Learned estimates of DFT results for real and hypothetical materials:

ML-r2SCAN+rVV10 run on ScCa₃N₃ [No. 14] finished: shear modulus = 42.0 GPa
ML-DFT-r2SCAN run on Pd₃NaSi₂ [No. 191] finished: shear modulus = 49 GPa
ML-DFT-r2SCAN run on ordered Mg₃In₀.₅Ga₁.₅ [No. 11] finished: shear modulus = 18.6 GPa
ML-DFT-r2SCAN run on Al₃Rh₄Ti [No. 60] finished: shear modulus = 88 GPa
ML-DFT-r2SCAN run on TiRe₆Zr₆Si₅ [No. 174] finished: shear modulus = 116 GPa
ML-DFT-r2SCAN run on Bi₆PbS₄ [No. 166] finished: shear modulus = 14.8 GPa
ML-DFT-r2SCAN run on FeCdPt₄Mn₂ [No. 123] finished: shear modulus = 74 GPa
ML-DFT-r2SCAN run on RbLi₂I₃O₉ [No. 14] finished: shear modulus = 15.7 GPa
ML-DFT-r2SCAN run on DyBrF₂ [No. 136] finished: shear modulus = 26.7 GPa
ML-DFT-r2SCAN run on Ni₂Gd₆Sb [No. 71] finished: shear modulus = 24.6 GPa
ML-r2SCAN+U run on Sn₃Sb₂O₈ [No. 8] finished: shear modulus = 22.4 GPa
ML-DFT-PBEsol run on Cu₅Cd₁₅Ca₄ [No. 191] finished: shear modulus = 25.9 GPa
ML-r2SCAN+rVV10 run on NpYLi₂Te₄ [No. 10] finished: shear modulus = 23.5 GPa
ML-DFT-r2SCAN run on AlPd₅Sc [No. 123] finished: shear modulus = 57 GPa
ML-DFT-r2SCAN run on Ru₂Ga₂Sc₆Ca₅ [No. 71] finished: shear modulus = 24.6 GPa
ML-r2SCAN+rVV10 run on Cd₂ZnMg₂Hf₃CaSe₁₂ [No. 36] finished: shear modulus = 21.5 GPa
ML-DFT-r2SCAN run on ZnPtLa [No. 189] finished: shear modulus = 26.7 GPa
ML-r2SCAN+rVV10 run on Ba3InAu2 [I-42d] finished: shear modulus = 10.8 GPa
ML-r2SCAN+U+rVV10 run on TiWSiO4(PO4)2 [P-1] finished: shear modulus = 41.3 GPa
ML-DFT-r2SCAN run on MoNbFeHf₂C₅ [No. 47] finished: shear modulus = 187 GPa
ML-DFT-r2SCAN run on MgRhIrSn [F-43m] finished: shear modulus = 65 GPa
ML-DFT-r2SCAN run on La4PtSi3 [Amm2] finished: shear modulus = 28.9 GPa
ML-DFT-r2SCAN run on AgSeO₃ [No. 148] finished: shear modulus = 10.9 GPa
ML-DFT-PBEsol run on Rh₂Pt₈Zn₄Sr₃ [No. 164] finished: shear modulus = 56 GPa
ML-DFT-PBEsol run on Zn2GaCr3Se8 [R-3m] finished: shear modulus = 35.8 GPa
ML-DFT-r2SCAN run on FeHfSc₂BaGeO [No. 129] finished: shear modulus = 43.3 GPa
ML-r2SCAN+U run on MoZrBa₂O₆ [No. 139] finished: shear modulus = 92 GPa
ML-DFT-r2SCAN run on Ti₈ScHf₃La₄N₁₈ [No. 187] finished: shear modulus = 128 GPa
ML-DFT-r2SCAN run on Mo₃W₂Mg₃N₁₀ [No. 160] finished: shear modulus = 201 GPa
ML-DFT-r2SCAN run on Ti6Sn2As [P-62m] finished: shear modulus = 56 GPa
ML-DFT-r2SCAN run on ordered CaGa₀.₈Al₀.₂ [No. 123] finished: shear modulus = 27.9 GPa
ML-DFT-PBEsol run on CuTh₃Ca₂O₃ [No. 63] finished: shear modulus = 45.3 GPa